Surrogate-model predictions

compound & space group & system & theory & remark & result \\
\hline
CaF2 & Fm-3m & Cu on Ca's site next to Re on Ca's site & ML-HSE06 & shallow levels aren't counted & transition level below conduction band (-1/-2) 1.33 eV \\
cubic diamond (carbon) & - & As at a substitutional site next to a Co interstitial defect & ML-predicted HSE06 & shallow levels aren't counted & transition level below conduction band (+2/+1) 2.94 eV \\
HfO2 & Pca21 & Sr on Hf's site next to interstitial F & ML-predicted HSE06 & shallow levels aren't counted & transition level below conduction band (0/-1) 5.15 eV \\
zinc-blende Si$_{0.5}$Ge$_{0.5}$ & - & Au-on-Si substitution next to a B-on-Si substitution, long-range-ordered alloy & ML-HSE06 & shallow levels aren't counted & transition level below conduction band (-1/-2) 0.46 eV \\
4H-silicon carbide & - & Cl-on-C substitution next to a Sc-on-Si substitution & estimated HSE06 & shallow levels aren't counted & transition level below conduction band (+2/+1) 0.84 eV \\
zinc-blende InP & F-43m & As on In's site next to Si on In's site & ML-estimated HSE06 & shallow levels aren't counted & transition level below conduction band (+3/+2) 1.04 eV \\
wurtzite GaN & P63mc & Hf on Ga's site next to interstitial O & estimated HSE06 & shallow levels aren't counted & transition level below conduction band (+1/-1) 1.12 eV \\
theta-Al2O3 & C2/m & C on O's site next to Li on Al's site & ML-predicted HSE06 & shallow levels aren't counted & transition level below conduction band (+2/0) 3.95 eV \\